Rough figures, taken from calculations and perturbed at random.

With the approximate r²SCAN+rVV10 with HSE06 band edges functional, the barrier height for holes going from the film to the substrate for the ZrO₂(100) (P4₂/nmc)/LaAlO₃(011̄2) (R3̄c) heterojunction works out to -0.5 eV.
Entry for interstitial O at the Ge/Si(111) interface (1.95·10¹⁴ at./cm²): approximate r²SCAN E_seg (from bulk Si) = about 0.0 eV.
Result for interstitial Mo diffusion in fluorite-type CaF₂ (2+ charge state) (remark: r2SCAN's barrier changed by -0.50 eV from the smaller supercell to the larger, so it may not be converged in the cell's size; The program warned of excitonic_instability at the lowest form or on the highest hop, so an electronic state may not be the lowest; At the highest saddle the closed shell isn't the lowest electronic state; If the spin changes on the way, to 2 unpaired electrons, the barrier in r2SCAN in the smaller cell could be as low as 3.77 eV; If the spin changes on the way, to 4 unpaired electrons, the barrier in r2SCAN could be as low as 2.74 eV; If the spin changes on the way, to 4 unpaired electrons, the barrier in HSE06 could be as low as 2.74 eV), approximate r²SCAN level, energy barrier for three-dimensional migration: about 3.60 eV.
Property: barrier height for holes going from the first layer to the second layer; system: the GaAs₀.₀₆₂₅Sb₀.₉₃₇₅/AlP₀.₂₅Sb₀.₇₅ interface, coherently strained to (001)-oriented GaSb; approximate HSE06 + SOC value: 0.62 eV.
The approximate r²SCAN+rVV10 with HSE06 band edges data give the φBn for monolayer SnS on Al(100) (remark: this method failed a lab check: a barrier's change between two contacts, against spectra) as about 0.80 eV.
As for interstitial Si diffusion in orthorhombic F₃Y (4+ charge state) (remark: 1 of the search's elastic bands or relaxations gave no result, which could hide a lower path), the migration barrier Em in the [0 1 0] direction with approximate r²SCAN comes out at 1.8 eV.
If approximate HSE06 is used for B on Si's site next to Sn on Si's site in alpha-quartz SiO2 (P3221), the resulting metastable E_CBM - E(-/2-) is 1.04 eV.
Method: approximate r²SCAN (VASP, relaxed); property: change in electron Schottky barrier height; structure: the S_Si defect coordinated to 2 Ge and 2 Si at site 1 in plane 1 of Si₀.₅Ge₀.₅/a-Ti₀.₅₀(Si,Ge)0.50 junction sample 11; value: -0.04 eV.
Property: complex binding energy for neutral defects (isolated defects minus complex); system: a C_As-B_Ga pair in ZB AsGa; approximate HSE06 value: about -0.9 eV.
With the approximate HSE06 functional, the complex binding energy for neutral defects (isolated defects minus complex) for Mg on Hf's site next to Sr on Hf's site in HfZrO4 (Pc, an ordered alloy) (remark: the host may rearrange around Mg_Hf(0)) works out to about 0.78 eV.
According to approximate r²SCAN (Ansatz, on VASP's structure, k points: 4, spin orbit: False), the ΔE_seg (bulk reference) for the Sn_Si defect coordinated to 1 Ge and 3 Si at site 1 in plane 3 of Si₀.₅Ge₀.₅/a-Ti₀.₅₀(Si,Ge)0.50 junction sample 13 equals 0.04 eV.
Approximate HSE06 puts the complex binding energy for neutral defects (isolated defects minus complex) for a V_Zr-Nb_Zr pair in monoclinic O₂Zr (remark: the host may rearrange around Nb_Zr–v_Zr(0); the host may rearrange around v_Zr(0); v_Zr can rearrange into a lower defect) at about 2.1 eV.
The approximate r²SCAN number for the segregation energy from bulk Si₀.₅Ge₀.₅ of Li_i at the Si₀.₅Ge₀.₅/Si(001) heterointerface (0.84·10¹⁴ at./cm²) (remark: the alloy is an ordered stand-in) is -0.05 eV.
